Zr3Ru2Ag [P4/mmm] | ML-r²SCAN | enthalpy of formation: -0.48 eV atom⁻¹
AlGaAs2 [#12], As antisite on the Ga site, at the allowed chemical potentials that minimize its formation energy | ML-r²SCAN with HSE06 band edges (remark: further charges may be stable) | formation energy with the Fermi level at midgap: 1.34 eV
non-crystalline 75.8SiO2-18K2O-6.2Al2O3 (mol%) | ML-r²SCAN+rVV10 (remark: a learned potential made the glass) | modulus of elasticity: 43.8 GPa
amorphous C31B27N30H12 at 2.270 g/cm³ | ML-r²SCAN+rVV10 (remark: a learned potential made the glass) | modulus of elasticity: 210 GPa